Estimates for ideal, clean interfaces

Task: estimate the estimated r²SCAN+rVV10 result for the RuO2(101) [P4_2/mnm]/Cr3Si(100) [Pm-3n] interface.
Answer: interfacial work of separation 3.8 J/m²